Estimates, from a fitted model

For each compound: ML-estimated energy of formation [eV per atom]; ML-estimated Debye temperature [K]; ML-estimated Vickers hardness [GPa]; ML-estimated volume per atom [Å³]
cubic Fe2HgO4 (Fd-3m) -1.34 341 5.6 12.01
YCo3Al9 -0.46 558 8.5 15.19
cesium dibromoiodate(I) (CsIBr2) -1.17 103 0.424 39.3
Mo2Ir2O7 -1.37 430 12.3 11.17
Co20Sr31 0.10 143 1.23 36.0
indium sulfoiodide (InSI) -0.67 149 0.99 31.8
La5Pr3Sb6O27 -2.81 405 6.2 14.13
HoPTe -1.28 263 3.99 23.9
BiS0.7Se0.3I -0.39 133 0.77 30.6
CsS2 -0.86 132 0.81 34.1
Sc2Se3 -1.91 297 3.46 23.9
SnGe2 0.02 289 4.63 26.3
Na2Ga2CuSi5O15 -2.67 529 9.5 11.93
Na5ReSnO8 -1.93 394 3.61 12.21
NaAlSi2S6 -1.10 317 3.68 21.8
Na3Zn3Sn3P5 -0.37 298 3.17 22.1
cesium tetrachloroaurate(III) (CsAuCl4) -1.09 111 0.65 31.0
C2/c CaGaSiO4F -3.15 581 8.0 11.22
Fe0.51Mg0.49Sb2O4 -1.70 303 3.64 14.96
Tb5Sc3 -0.10 203 0.70 29.3
Dy3InS4F4 -2.89 317 4.30 16.90
GeBrN -0.40 246 3.74 21.4
Cs6Al3Mn2Ga2F25 -3.35 300 2.78 15.96
GdIO -2.96 199 3.09 24.6
Li2PrTaO5 -3.10 426 7.3 11.80
CaIn3 -0.41 199 0.75 25.7
FePd2 -0.15 316 2.32 14.10
RbH2IO -1.26 148 0.63 22.9
Si3Ru2Br2N6 -0.62 359 9.9 15.27
Hg3S -0.10 93.6 0.493 24.1
AgAsS2F2 -0.94 186 1.09 19.11
AgP3 -0.07 322 4.62 19.82